ML-r2SCAN+U predicts that MnAlZrO5 (Pbam) has a Debye temperature of the mean phonon frequency of 782 K.
ML-DFT (r2SCAN) predicts that MgHfCu (P6/mmm) has a permittivity at 633 nm (ε1) of -4.6.